These calculated values have been blurred a little, so none is exact.

Property: binding energy (positive if they attract) (Fermi level at the conduction band's bottom); system: the Si-Hf pair (Si_Al–Hf_Al) in wurtzite aluminium nitride (remark: the host may rearrange around Hf_Al–Si_Al(-2)); approximate HSE value: about 1.55 eV.
The entry for the HfS₃/BiITe vdW heterojunction records the approximate r²SCAN+rVV10 with HSE06 band edges electron barrier from the lower sheet into the upper as -0.1 eV.
We consider Im-3m Li(110) on P3121 BeF2(10-10) (remark: this method failed a lab check: a barrier's change between two metals on one substrate), for which the approximate r²SCAN+rVV10 with HSE06 band edges electron barrier is about 2.41 eV.
For reference, the approximate HSE binding energy (positive if they attract) (between neutral defects) for the vacancy-Y pair (V_N–Y_Al) in wurtzite aluminium nitride (P6₃mc, No. 186) is about 1.2 eV.
Using approximate r²SCAN, we find that the lowest energy found relative to the nearest pair (charge +2, 4.22 Å apart) for the Ge-F pair (Ge_Y–F_O) in bixbyite yttrium sesquioxide is 0.6 eV.
With exchange and correlation described by approximate HSE, the binding energy (positive if they attract) (Fermi level at mid-gap) for the O-Hf pair (Oᵢ–Hf_Ga) in β-gallium sesquioxide (C2/m, No. 12) is 0.4 eV.
We consider CsCl-type PrHg(110)/triclinic HfZrO₄(001) [baddeleyite (001)] (remark: this method failed a lab check: a barrier's change between two metals on one substrate; 4f levels left out), for which the approximate r²SCAN+rVV10 with HSE06 band edges hole barrier is 4.90 eV.
Evaluating the metastable transition level above valence band (0/-1) for the Y-N pair (Y_Hf–N_O) in o-hafnium(IV) oxide (Pca2₁, No. 29) with approximate PBE0 gives about 2.60 eV.
Applied to substitutional As on the N site at the Al₀.₂₅Ga₀.₇₅N/GaN(0001) interface (2.85×10¹⁴ cm⁻²), approximate r²SCAN gives the segregation energy (from the interior of GaN) as -0.05 eV.
[approximate HSE] The binding energy (positive if they attract) (Hf_Al(+1) + H_i(-1) → Hf_Al–H_i(0)) for Hf on Al's site next to interstitial H in theta-Al2O3 (C2/m) is 2.0 eV.
For the Ti-Ge pair (Ti_Al–Ge_Al) in wurtzite aluminium nitride (P6₃mc, No. 186), approximate PBE0 gives the binding energy (positive if they attract) (Ge_Al(-1) + Ti_Al(-1) → Ge_Al–Ti_Al(-2)) as about 0.23 eV.
The predicted top of the highest hop in which the guest moves for diffusion of the Mg_In-V_In complex in zincblende indium monophosphide (charge state -4) (remark: The guest and the vacancy have formal charges of one sign, so they may repel, and be kept together only by the definition; In r2SCAN a form with the empty site further from the guest, or the host further rearranged, lies up to 0.2 eV below the lowest compact form), using approximate r²SCAN, is about 1.0 eV.
We consider the In₀.₇₅Al₀.₂₅As₀.₁₈₇₅P₀.₈₁₂₅/InₓGa₁₋ₓAs (x = 0.375) heterojunction, coherently strained to (001)-oriented InP, for which the approximate HSE06 with spin–orbit coupling electron barrier from the first layer into the second is about -0.57 eV.
The approximate r²SCAN migration barrier (in all three dimensions) for In interstitial migration in bixbyite yttrium sesquioxide (charge state +3) is about 1.46 eV.
Next is the B-doped a-Ti₀.₅₀Si₀.₅₀/Si contact (sample 1, dopant on Si site 1 in plane 5, with 4 Si neighbors), where approximate r²SCAN (VASP, relaxed, k points: 4) puts the shift of the electron barrier at about 1.02 eV.
Approximate HSE puts the binding energy (positive if they attract) (between neutral defects) for the In-Bi pair (In_Si–Bi_Si) in diamond cubic elemental silicon at 1.2 eV.
For reference, the approximate r²SCAN top of the highest hop in which the guest moves for diffusion of the F_O-V_O complex in zircon-type ZrSiO₄ (charge state +3) (remark: The r2SCAN search in 324 sites also met a path whose top is at only about 2.3 eV) is about 3.0 eV.
